Learned estimates of DFT results for real and hypothetical materials.

When Sr₂CuSe₃ in Pnma is calculated with ML-DFT-r2SCAN, the shear modulus is 21.7 GPa.

When Sr₂As₇I in P2₁3 is calculated with ML-DFT-r2SCAN, the shear modulus is 7.4 GPa.

When RaNi₂P₄ in Immm is calculated with ML-DFT-r2SCAN, the shear modulus is 57 GPa.

We ran ML-DFT-r2SCAN on VIr₂ in Immm and found that its shear modulus is 165 GPa.

When NaAlO(TeO₄) in P2₁/m is calculated with ML-r2SCAN+U+rVV10, the shear modulus is 58 GPa.

When NdMg₃ in Pm3̄m is calculated with ML-DFT-r2SCAN, the shear modulus is 25.5 GPa.

We ran ML-DFT-r2SCAN on Y2HfRh2 in P4/mbm and found that its shear modulus is 26.3 GPa.

We ran ML-DFT-PBEsol on Hf3CAs in R3m and found that its shear modulus is 89 GPa.

We ran ML-DFT-r2SCAN on CaYCu₂Ga₂ in P3̄m1 and found that its shear modulus is 34.6 GPa.

When Ba₇ScZn₇AgAu₃ in P2/m is calculated with ML-DFT-r2SCAN, the shear modulus is 11.1 GPa.

We ran ML-r2SCAN+rVV10 on Hf2BiAs in R-3m and found that its shear modulus is 57 GPa.

When La6GaCoY2 in I4mm is calculated with ML-DFT-r2SCAN, the shear modulus is 18.3 GPa.

We ran ML-r2SCAN+U+rVV10 on LiScCO₄ in P1̄ and found that its shear modulus is 46.2 GPa.

When Na₃LiFeGe₄O₁₂ in P2/m is calculated with ML-DFT-r2SCAN, the shear modulus is 41.5 GPa.

When BaCe₂Ti₄C₄N₄ in Immm is calculated with ML-DFT-r2SCAN, the shear modulus is 93 GPa.

When ordered Ba₀.₅Sr₀.₅HfPd₂ in C2/m is calculated with ML-DFT-r2SCAN, the shear modulus is 23.4 GPa.